Estimates, from a fitted model

For each compound: ML-estimated χ [eV]; ML-estimated volume per atom [Å^3]; ML-estimated coefficient of thermal expansion [10⁻⁶/K]
Te0.9Se0.1 | 4.7 33 26.1
OF | 4.8 14.7 40.8
rhodium bromide RhBr₃ | 5.1 26 22.5
zinc tin nitride Zn₀.₈₁Sn₁.₁₉N₂ (P6₃mc) | 4.6 13.6 6.0
Ir₀.₆₇S₁.₉₄Se₀.₀₆ | 4.8 16.7 8.3
Pm-3m CaH₅N₂MgBr₃ | 1.6 16.5 25.7
lithium cesium sulfide Li₁.₉₄Cs₀.₀₆S | 1.4 16.5 26.0
CsYb₂Na₂SbP₂ | 2.4 28 20.3